Values estimated by a neural network (not simulated directly):

With ML-r2SCAN+rVV10, we obtain for monolayer MoSSe (Se side down) on Ta2Se a unrelaxed work of separation of 0.3 J/m².
Calculations on single-layer antimonene contacted by copper (110) with ML-r2SCAN+rVV10 yield a unrelaxed work of separation of 1.3 J/m².
Calculations on single-layer zirconium triselenide contacted by Ti2CCl2 with ML-r2SCAN+rVV10 yield a unrelaxed work of separation of 0.3 J/m².
Calculations on monolayer WS2 on TiN(100) with ML-r2SCAN+rVV10 yield a unrelaxed work of separation of 0.7 J/m².
Calculations on single-layer lead iodide contacted by platinum (100) with ML-r2SCAN+rVV10 yield a unrelaxed work of separation of 1.5 J/m².
With ML-r2SCAN+rVV10, we obtain for single-layer gallium(II) sulfide contacted by arsenic (0001) a unrelaxed work of separation of 0.2 J/m².
Calculations on single-layer indium monoselenide contacted by ruthenium aluminide (110) with ML-r2SCAN+rVV10 yield a unrelaxed work of separation of 2.5 J/m².
Calculations on single-layer palladium diselenide contacted by PdBi2 with ML-r2SCAN+rVV10 yield a unrelaxed work of separation of 0.4 J/m².
With ML-r2SCAN+rVV10, we obtain for single-layer α-In2Se3 (octahedral indium down) contacted by gold (100) a unrelaxed work of separation of 0.8 J/m².
With ML-r2SCAN+rVV10, we obtain for single-layer MoSi2N4 contacted by CuZn (110) a unrelaxed work of separation of 0.4 J/m².
Calculations on single-layer bismuth oxyiodide contacted by yttrium (0001) with ML-r2SCAN+rVV10 yield a unrelaxed work of separation of 1.3 J/m².
With ML-r2SCAN+rVV10, we obtain for single-layer gallium(II) sulfide contacted by nickel disilicide (111) a unrelaxed work of separation of 0.3 J/m².
Calculations on single-layer gallium telluride contacted by cobalt disilicide (111) with ML-r2SCAN+rVV10 yield a unrelaxed work of separation of 0.3 J/m².
With ML-r2SCAN+rVV10, we obtain for single-layer hafnium disulfide contacted by cobalt disilicide (110) a unrelaxed work of separation of 0.5 J/m².
With ML-r2SCAN+rVV10, we obtain for monolayer HfS2 on Ir(100) a unrelaxed work of separation of 2.0 J/m².
With ML-r2SCAN+rVV10, we obtain for single-layer arsenene contacted by nickel disilicide (111) a unrelaxed work of separation of 0.7 J/m².
Calculations on single-layer phosphorene contacted by titanium diselenide with ML-r2SCAN+rVV10 yield a unrelaxed work of separation of 0.3 J/m².
Calculations on single-layer zirconium nitride chloride contacted by indium (001) with ML-r2SCAN+rVV10 yield a unrelaxed work of separation of 0.3 J/m².
With ML-r2SCAN+rVV10, we obtain for single-layer tin disulfide contacted by tantalum (111) a unrelaxed work of separation of 8.9 J/m².
With ML-r2SCAN+rVV10, we obtain for single-layer gallium telluride contacted by thallium (10-10) a unrelaxed work of separation of 0.3 J/m².
Calculations on single-layer WSi2N4 contacted by niobium nitride (100) with ML-r2SCAN+rVV10 yield a unrelaxed work of separation of 0.6 J/m².
Calculations on monolayer MoSe2 on RuAl(110) with ML-r2SCAN+rVV10 yield a unrelaxed work of separation of 1.4 J/m².
With ML-r2SCAN+rVV10, we obtain for monolayer GaTe on AuAl2(111) a unrelaxed work of separation of 0.4 J/m².
With ML-r2SCAN+rVV10, we obtain for single-layer bismuth selenide contacted by aluminum (110) a unrelaxed work of separation of 1.1 J/m².
Calculations on single-layer molybdenum ditelluride contacted by silver (111) with ML-r2SCAN+rVV10 yield a unrelaxed work of separation of 0.8 J/m².
Calculations on single-layer molybdenum disulfide contacted by cobalt disilicide (111) with ML-r2SCAN+rVV10 yield a unrelaxed work of separation of 0.4 J/m².
Calculations on single-layer palladium disulfide contacted by bismuth (01-12) with ML-r2SCAN+rVV10 yield a unrelaxed work of separation of 0.4 J/m².
Calculations on monolayer PbI2 on RuO2(110) with ML-r2SCAN+rVV10 yield a unrelaxed work of separation of 0.3 J/m².
Calculations on single-layer tungsten disulfide contacted by iridium (111) with ML-r2SCAN+rVV10 yield a unrelaxed work of separation of 1.2 J/m².
Calculations on single-layer indium monoselenide contacted by bismuth (01-12) with ML-r2SCAN+rVV10 yield a unrelaxed work of separation of 0.3 J/m².
With ML-r2SCAN+rVV10, we obtain for single-layer α-In2Se3 (tetrahedral indium down) contacted by titanium ditelluride a unrelaxed work of separation of 0.2 J/m².
Calculations on single-layer tungsten diselenide contacted by molybdenum disilicide (110) with ML-r2SCAN+rVV10 yield a unrelaxed work of separation of 0.6 J/m².